Cc Ga2Se3(010) on I-42d AgInS2(101) was studied in ML-r2SCAN+rVV10 with HSE06 band edges, where its valence offset (film less substrate) equals 0.10 eV.
intermetallic CaLa3Cu2 in Pmc21 was studied in ML-DFT (r2SCAN), where its bulk modulus equals 35.9 GPa.
Within ML-DFT (r2SCAN), a dilute Nb solute in Hf in P63/mmc is found to have a heat of solution from its element of 0.64 eV.
Within ML-r2SCAN+rVV10, bilayer AlAgP2S6 (remark: this method failed a lab check) is found to have a work of separation of 0.249 J/m².
Within ML-DFT (r2SCAN), intermetallic Zr2Zn2Al7 in C2/m is found to have a formation energy of -0.30 eV/atom.
Within ML-DFT (r2SCAN), amorphous La65N31H4 (density 2.608 g/cm³) (remark: a learned potential made the glass) is found to have a static dielectric constant of 18.8.
A Br_O center in gallium oxide (GaO) in P-6m2 was studied in ML-hybrid DFT (HSE06) (remark: further charges may be stable), where its transition level above valence band (0/-1) equals 2.48 eV.
P21/m ZrS3(001) on P41212 TeO2(110) was studied in ML-r2SCAN+rVV10 with HSE06 band edges, where its valence offset (film less substrate) equals -0.55 eV.
a TiGa3/InP(110) Schottky contact was studied in ML-DFT (r2SCAN), where its interface energy equals 0.96 J/m².
Within ML-r2SCAN with HSE06 band edges, interstitial O in SrAl2Sb2O7 in R-3 (remark: further charges may be stable) is found to have a transition level above valence band (0/-1) of 2.40 eV.
P-43n Ag3PO4(110) on P42/mnm SnO2(100) was studied in ML-r2SCAN+rVV10 with HSE06 band edges, where its valence offset (film less substrate) equals 1.77 eV.
Within ML-hybrid DFT (HSE06), the (1 0 0) surface of strontium aluminum oxide (SrAl4O7) in C2/c (from the bulk band edges) is found to have an ionization potential of 6.20 eV.